Output of a DFT surrogate for materials that may not exist (not calculations):

AgCuGaBS$_{4}$ in No. 44 by ML-r²SCAN+rVV10 → effective mass of holes 1.17 m0
K$_{2}$PdH$_{4}$ in No. 123 by ML-PBE0 → E$_{f}$ -0.30 eV per atom
tantalum disilicide in No. 181, interchange of one Si atom and one Ta atom, charge: 0 by ML-r²SCAN → site-exchange energy for two neighboring atoms 4.94 eV
CePdTl in P-62m, (10-11) surface by ML-r²SCAN → work function φ 3.23 eV
Cs$_{2}$SnCl$_{6}$ (110)/InP (110) heterointerface by ML-r²SCAN+rVV10 with HSE06 band edges → hole barrier from Cs$_{2}$SnCl$_{6}$ into InP -2.90 eV
MoW$_{3}$Se$_{4}$S$_{4}$ in No. 148, Nb incorporated on the Mo sublattice by ML-r²SCAN+rVV10 with HSE06 band edges (remark: further charges may be stable) → acceptor level (0/1-) above E$_{v}$ 0.05 eV
FeVGeO$_{4}$(001) surface in No. 24 by ML-r²SCAN → E$_{vac}$ − E$_{VBM}$ 4.41 eV
CuTiTa metallic glass (atomic ratio Cu:Ti:Ta = 55:28:17) by ML-r²SCAN (remark: a learned potential made the glass; the modulus is about 15% above a fully relaxed glass's) → Young's modulus 106 GPa
Si$_{3}$PO$_{4}$F$_{13}$ in No. 1 by ML-r²SCAN+rVV10 → effective mass of holes 35 m0
Ta2C on c-BN(001) by ML-r²SCAN with HSE06 band edges (remark: this method failed a lab check) → Schottky barrier Φ$_{n}$ 2.81 eV
Sr5AgTe4 in I4/m, (001) surface by ML-RPBE → oxygen adsorption energy calculated with the RPBE functional -0.90 eV
TiMn$_{3}$Fe$_{4}$Si$_{4}$Rh$_{4}$ in No. 1 by ML-r²SCAN → K$_{0}$ 190 GPa
Zn$_{4}$O(AsO$_{4}$)$_{2}$ in No. 14, Ge incorporated on the As sublattice by ML-r²SCAN with HSE06 band edges (remark: further charges may be stable) → donor level (1+/0) above E$_{v}$ 0.31 eV
Cu2HgSiTe4 in I-42m, Li on Hg's site by ML-HSE06 (remark: further charges may be stable) → acceptor level (0/1-) above E$_{v}$ 0.03 eV
PbHfO$_{3}$/KNb$_{0.5}$Ta$_{0.5}$O$_{3}$ heterojunction on a (001) BaSn$_{0.5}$Ge$_{0.5}$O$_{3}$ substrate by an ML model of a dielectric-dependent hybrid with spin–orbit coupling (remark: this method failed a lab check) → hole barrier from PbHfO$_{3}$ into KTa$_{0.5}$Nb$_{0.5}$O$_{3}$ 0.81 eV
orthorhombic SmBCO(101) surface by ML-r²SCAN → Cl adsorption energy (r2SCAN) -0.90 eV
Pm-3m RuAl(110) on R-3 CaSnF6(01-12) by ML-r²SCAN+rVV10 with HSE06 band edges (remark: this method failed a lab check) → Schottky barrier Φ$_{n}$ 1.17 eV
Na2CeS3 in C2/m, at 300 K by ML-r²SCAN → monoisotopic lattice thermal conductivity 2.01 W/m·K
Hf$_{2}$P$_{2}$O$_{9}$ in No. 217, at 300 K by ML-r²SCAN → monoisotopic lattice thermal conductivity 4.3 W/m·K
Y-doped Ni at 450 K by ML-r²SCAN → GB segregation free energy -1.70 eV
pyrochlore cadmium pyrotantalate, Li interstitial defect by an ML model of the study of a defect (r²SCAN, against HSE06's band edges) (remark: further charges may be stable) → defect formation energy at mid-gap under the most favorable growth conditions -0.38 eV
La$_{2}$Zn$_{3}$Si in No. 69 by ML-r²SCAN → plasma energy 2.46 eV
GaAl$_{2}$As$_{3}$ in No. 9, Si incorporated on the As sublattice, in the growth that favours it most by ML-r²SCAN with HSE06 band edges (remark: further charges may be stable) → ΔH$_{f}$ (E$_{F}$ = E$_{VBM}$ + E$_{g}$/2) 0.57 eV
HoAl3(ScO3)4 in C2/c by ML-r²SCAN → E$_{f}$ -3.65 eV per atom